Formula & Space group & System & Theory & Remark & Result \\
\hline
Ge2H9AsN4O4S & P-1 & - & ML-r2SCAN+rVV10 & - & effective mass (holes) 5.4 mₑ \\
triclinic LiBeZnBiO4 & P-1, #2 & absolute temperature 300 K & ML-r²SCAN & - & lattice thermal conductivity κ_pure of isotopically pure material 4.0 W/mK \\
tetragonal Ba5Si2Te & I4/mcm, #140 & - & ML-HSE06 & - & predicted band gap 0.00 eV \\
KTl2CrF6 & Fm-3m & - & ML-HSE06 & - & electronic part of the relative permittivity (εel) 2.78 \\
trigonal H14C14NO2F3 & P3m1, #156 & - & ML-r2SCAN+rVV10 & - & shear modulus G 5.2 GPa \\
orthorhombic LiAg(NO2)2 & Fdd2, #43 & - & ML-r²SCAN & - & shear modulus G 10.9 GPa \\
amorphous Si0.45B0.28Al0.27O0.53N0.8 & - & - & ML-r2SCAN with HSE06's shift & a learned potential made the glass; this method failed a lab check & predicted Eg (Tauc) 4.87 eV \\
Sc89As11 glass (at.%) & - & - & ML-r2SCAN+rVV10 & a learned potential made the glass & Young modulus 59 GPa \\